Q: What does ML-r2SCAN meta-GGA give for Co4AlAs2 (P4/mmm)?
A: The spectral reflectance R(λ) at 450 nm is 45 %.

Task: estimate the ML-r2SCAN meta-GGA result for tetragonal Sr2RuAgN (P4/mmm, #123).
Answer: spectral reflectance R(λ) at 450 nm 50 %

Task: estimate the ML-r2SCAN meta-GGA result for UCu15Si3Ni5 (P-6m2).
Answer: spectral reflectance R(λ) at 450 nm 54 %

Task: estimate the ML-r2SCAN meta-GGA result for orthorhombic Ir3Ag4Sn4 (Immm, #71).
Answer: spectral reflectance R(λ) at 450 nm 46 %

Q: What does ML-r2SCAN meta-GGA give for rhombohedral Li2V5Ga5Co3Rh5 (R3m, #160)?
A: The spectral reflectance R(λ) at 450 nm is 60 %.

Task: estimate the ML-r2SCAN meta-GGA result for orthorhombic Ca2Zn6As3 (Cmcm, #63).
Answer: spectral reflectance R(λ) at 450 nm 49 %

Q: What does ML-r2SCAN meta-GGA give for monoclinic MoNi2Rh2 (C2/m, #12)?
A: The spectral reflectance R(λ) at 450 nm is 70 %.

Q: What does ML-r2SCAN meta-GGA give for tetragonal Pd5TaGe (P4/mmm, #123)?
A: The spectral reflectance R(λ) at 450 nm is 58 %.

Task: estimate the ML-r2SCAN meta-GGA result for monoclinic BaY2Au2 (P21/m, #11).
Answer: spectral reflectance R(λ) at 450 nm 47 %

Q: What does ML-r2SCAN meta-GGA give for monoclinic Pt2Ta3Ti4 (C2/m, #12)?
A: The spectral reflectance R(λ) at 450 nm is 54 %.

Q: What does ML-r2SCAN meta-GGA give for tetragonal LaIr2MgGe (P4/nmm, #129)?
A: The spectral reflectance R(λ) at 450 nm is 52 %.

Q: What does ML-r2SCAN meta-GGA give for Sr5CaSn6Pt4 (Pma2)?
A: The spectral reflectance R(λ) at 450 nm is 44 %.

Q: What does ML-r2SCAN meta-GGA give for monoclinic TiGa10FeCu3Ge4Pd2 (Pm, #6)?
A: The spectral reflectance R(λ) at 450 nm is 62 %.

Task: estimate the ML-r2SCAN meta-GGA result for Y2NbRu2 (Immm).
Answer: spectral reflectance R(λ) at 450 nm 55 %

Task: estimate the ML-r2SCAN meta-GGA result for orthorhombic BaYFeSi (Amm2, #38).
Answer: spectral reflectance R(λ) at 450 nm 44 %

Task: estimate the ML-r2SCAN meta-GGA result for Ta5Ti5Pb2C8 (Cm).
Answer: spectral reflectance R(λ) at 450 nm 46 %